ML-r²SCAN+rVV10 gives melt-quenched amorphous Te₀.₅₇Pb₀.₃₁Ti₀.₁₂O₁.₆₉ (remark: a learned potential made the glass) a density of 6.3 g/cc.

ML-r²SCAN predicts that a-Co₀.₄₇Fe₀.₃₈P₀.₁₅ (remark: a learned potential made the glass) has a density of 7.8 g/cc.

ML-r²SCAN gives melt-quenched amorphous N₀.₆₂Hf₀.₂₄B₀.₁₄ (remark: a learned potential made the glass) a density of 7.9 g/cc.

ML-r²SCAN+rVV10 predicts that melt-quenched amorphous Te₀.₃₅Ge₀.₃₄Si₀.₃₁ (remark: a learned potential made the glass) has a density of 4.6 g/cc.

ML-r²SCAN+rVV10 predicts that melt-quenched amorphous Si₀.₅₈B₀.₂Ti₀.₁₂Ge₀.₁O₁.₉ (remark: a learned potential made the glass) has a density of 2.4 g/cc.

ML-r²SCAN+rVV10 predicts that melt-quenched amorphous ZnInGaOx (Zn:In:Ga = 43:38:19) (remark: a learned potential made the glass) has a density of 6.1 g/cc.

ML-r²SCAN+rVV10 gives melt-quenched amorphous zirconium hafnium aluminum silicon oxynitride (Hf/(Zr+Hf+Al+Si) = 0.33, Al/(Zr+Hf+Al+Si) = 0.22, Si/(Zr+Hf+Al+Si) = 0.1, N/(N+O) = 0.28) (remark: a learned potential made the glass) a density of 6.4 g/cc.

ML-r²SCAN+rVV10 gives melt-quenched amorphous GaZnInOx (Ga:Zn:In = 70:21:9) (remark: a learned potential made the glass) a density of 5.4 g/cc.

ML-r²SCAN predicts that a-Co₀.₉₅B₀.₀₃Hf₀.₀₂ (remark: a learned potential made the glass) has a density of 9.1 g/cc.

ML-r²SCAN+rVV10 gives melt-quenched amorphous Ta₀.₅₄Y₀.₄₆O₂.₀₄ (remark: a learned potential made the glass) a density of 7.0 g/cc.

ML-r²SCAN+rVV10 gives melt-quenched amorphous La₀.₇₅W₀.₂₅O₁.₈₈ (remark: a learned potential made the glass) a density of 6.5 g/cc.

ML-r²SCAN+rVV10 predicts that melt-quenched amorphous Al₀.₇₃Si₀.₁₆Sr₀.₁₁O₁.₅₃ (remark: a learned potential made the glass) has a density of 3.1 g/cc.

ML-r²SCAN predicts that a-Ni₀.₆₁Ti₀.₃₉ (remark: a learned potential made the glass) has a density of 7.1 g/cc.

ML-r²SCAN+rVV10 gives amorphous Ge27In34Te27Se12 (remark: a learned potential made the glass) a density of 5.8 g/cc.

ML-r²SCAN+rVV10 predicts that amorphous Ba54Zn46 oxide (remark: a learned potential made the glass) has a density of 5.6 g/cc.

ML-r²SCAN+rVV10 predicts that melt-quenched amorphous Sb₀.₄₁Te₀.₃₈Se₀.₂₁ (remark: a learned potential made the glass) has a density of 5.7 g/cc.

ML-r²SCAN+rVV10 gives melt-quenched amorphous Hf₀.₃₅Al₀.₂₇Zr₀.₂₃Y₀.₁₅O₁.₇₉ (remark: a learned potential made the glass) a density of 6.5 g/cc.

ML-r²SCAN+rVV10 predicts that melt-quenched amorphous Zr₀.₅Ge₀.₃₄Sr₀.₁₆O₁.₈₄ (remark: a learned potential made the glass) has a density of 4.9 g/cc.

ML-r²SCAN+rVV10 gives amorphous Si77Ca9B8Zr6 oxynitride with 71% N (remark: a learned potential made the glass) a density of 3.0 g/cc.

ML-r²SCAN+rVV10 gives melt-quenched amorphous Se₀.₃₈Sb₀.₃₂Ag₀.₃ (remark: a learned potential made the glass) a density of 6.6 g/cc.

ML-r²SCAN+rVV10 gives melt-quenched amorphous Se₀.₉₈In₀.₀₂ (remark: a learned potential made the glass) a density of 4.2 g/cc.

ML-r²SCAN+rVV10 gives amorphous Hf62Mo29Si9 oxynitride with 14% N (remark: a learned potential made the glass) a density of 7.6 g/cc.

ML-r²SCAN+rVV10 predicts that amorphous Sn38Si28In17Zn17 oxide (remark: a learned potential made the glass) has a density of 5.3 g/cc.

ML-r²SCAN+rVV10 gives melt-quenched amorphous Se₀.₆₅Si₀.₂₇In₀.₀₈ (remark: a learned potential made the glass) a density of 3.7 g/cc.